Values estimated by a neural network for known or invented materials.

## SrPdSe (space group I4/mmm)
ML-r2SCAN meta-GGA results
electronic part of the relative permittivity at the r²SCAN level: 9.5

## CaHf2SnS6 (space group Pmn21)
ML-HSEsol results
optical permittivity ε_opt: 7.90

## CsTaN₂ (space group Fd3̄m)
ML-r2SCAN meta-GGA results
electronic part of the relative permittivity at the r²SCAN level: 5.81

## rubidium auride oxide (space group Pnma)
ML-r2SCAN meta-GGA results
optical permittivity ε_opt: 4.05

## OAl3N4 (space group Cm)
ML-r2SCAN meta-GGA results
optical permittivity ε_opt: 4.25

## Ag₂Nb₄O₁₁ (space group C2/m)
ML-HSE06 hybrid DFT results
optical permittivity ε_opt: 5.24

## B₂SiO₄F₂ (space group Pnma)
ML-r2SCAN meta-GGA results
optical permittivity ε_opt: 2.19

## TlLiTe (space group Pnma)
ML-r2SCAN meta-GGA results
optical permittivity ε_opt: 9.5

## Ge₃(AsO₄)F₃ (space group R3)
ML-HSE06 hybrid DFT results
optical permittivity ε_opt: 2.79

## Si₅TeAu₂Se₁₀ (space group I4/m)
ML-r2SCAN meta-GGA results
electronic part of the relative permittivity at the r²SCAN level: 5.84

## La₃Nb₃CdO₁₃ (space group F4̄3m)
ML-r2SCAN meta-GGA results
optical permittivity ε_opt: 4.84

## LaCoSO₆ (space group P3̄1c)
ML-r2SCAN+U and HSE06 results
optical permittivity ε_opt: 3.98